Estimates, from a fitted model

For each compound: ML-estimated thermal conductivity [W/(m K)]; ML-estimated heat of formation [eV per atom]
Mn3Sb2Te6: 1.20 -0.34
AgGe3I: 1.03 -0.10
RuO3: 10.4 -0.81
Cu12Sc4Se13: 1.19 -0.81
TiLi2S3: 1.28 -1.52
BaAl0.98Ga0.02O2.5: 2.21 -3.33
MnAs2: 4.77 -0.27
AgScSe2: 1.08 -1.24
Ni4PrSb12: 10.1 -0.32
MgTe3: 1.05 -0.46
PdTm2As2: 1.84 -1.37
Lu2Nd2Yb2Si6O21: 3.75 -3.53
AlLiSi3O8: 3.04 -3.17
Sm2Ge2S7: 1.15 -1.33
Ag7CsSe3S: 0.202 -0.33
KDy(WO4)2: 2.89 -2.71
In2TeS4: 1.05 -0.51
Ca0.78Sr0.22F2: 4.23 -4.24
Sr2CaGa2As4: 1.24 -0.96
NiKGe: 19.2 -0.25
Cu0.88Ag0.092Tl0.008InTe2: 2.48 -0.32
IrScAs (Pnma): 6.8 -1.06
CoAl1.99Cr0.01O4: 8.6 -2.90
AlGe2HO6: 5.4 -2.21